README: all listed values are machine-learned estimates of what the stated method would give and should not be cited as calculations or measurements. Some random noise has been added.

ML-estimated HSE06 hybrid DFT total vacancy-dopant binding energy for the Si2InV cluster in Ge (remark: all defects neutral): about 1.31 eV.
Turning to an interface between RhSn2 and Si(001) containing the lithium interstitial (remark: an idealized interface), the ML-estimated r2SCAN meta-GGA best-site segregation energy (interface minus semiconductor interior) amounts to about -0.9 eV.
The ML-estimated HSE06 hybrid DFT value of the binding energy E_b (neutral pair from neutral constituents, positive means attraction) for the vacancy–Mn complex (V_Hf–Mn_i) in ordered Hf0.5Zr0.5O2 (Pc, no. 7, chemically ordered alloy) is 9.7 eV.
For a vacancy on the As sublattice next to a substitutional Pd impurity at the Ga site in zincblende GaAs, the ML-estimated HSE06 hybrid DFT association energy for neutral pair from neutral constituents (positive means attraction) is 1.50 eV.
The ML-estimated HSE06 hybrid DFT Eb for neutral defects (positive means attraction) for the sulfur–carbon complex (Sᵢ–Cᵢ) in zinc-blende Si₀.₅Ge₀.₅ (F-43m, ordered alloy) is 1.8 eV.
Question: For the Al(111)-on-V-terminated aluminium diboride-type VB2(0001) interface carrying 11.4 fluorine atoms per square nanometre (remark: this method has passed no lab check, and failed one on pairs that react), what is the work of adhesion (energy per area to part the interface into relaxed surfaces, leaving the impurity where the energy is lower) in ML-estimated r2SCAN+rVV10? Answer: about 0.6 J/m^2.
Here the binding energy (positive if they attract) (between neutral defects) for the Cl–Mo complex (Cl_Ge–Mo_Ge) in α-Ge is given by ML-estimated HSE06 hybrid DFT as about 1.4 eV.
This section concerns TiO2(110) (rutile type) coated with Pt(111), with 0.58 ML of oxygen at the boundary (remark: this method failed a lab check: a work of adhesion's change between two substrates), whose interfacial work of separation in ML-estimated r2SCAN+rVV10 is 0.5 J/m^2.
For Cu3Au(111)/rutile-type IrO2(101) with a sheet density of 8.2e14 hydrogen atoms per cm² between film and substrate (remark: this method has passed no lab check, and failed one on pairs that react), we find the ML-estimated r2SCAN+rVV10 relaxed film-substrate work of separation to be about 1.73 J/m^2.
The predicted relaxed film-substrate work of separation for the Sn(100)/wurtzite-type GaN(10-10) interface after the addition of fluorine at an areal density of 5.2 nm^-2 (remark: not checked against measurements), using ML-estimated r2SCAN meta-GGA, is 1.4 J/m^2.
ML-estimated HSE06 hybrid DFT | As on O's site next to Re on Ti's site in tetragonal SrTiO3 (I4/mcm) | association energy (neutral pair from neutral constituents, positive if bound) | 1.91 eV
The dopant segregation energy (best interface site relative to the semiconductor interior, negative if the interface is preferred) obtained with ML-estimated r2SCAN meta-GGA for the C_i defect at the buried interface of Ni2Ge-covered Si(110) (remark: an idealized interface) is about -2.06 eV.
For Ag on Ge's site next to Ta on Ge's site in diamond-cubic Ge (Fd-3m), the ML-estimated HSE06 hybrid DFT binding energy for neutral pair from neutral constituents (positive if bound) is 1.2 eV.
ML-estimated r2SCAN meta-GGA puts the dopant segregation energy for an interface between NiSi2 and Ge(001) containing a single lithium interstitial (remark: an idealized interface) at about -1.2 eV.
Within the ML-estimated r2SCAN meta-GGA approximation, the bulk-to-interface segregation energy for the S_Si substitutional defect where Er meets Si(110) (remark: an idealized interface) takes the value about -2.2 eV.
For a system consisting of one sulfur atom in an interstitial position held at a cluster of three S substituted next to a vacancy in Si-I, the ML-estimated HSE06 hybrid DFT incremental binding energy (separate cluster and interstitial minus the combined complex, all neutral) is 2.8 eV.
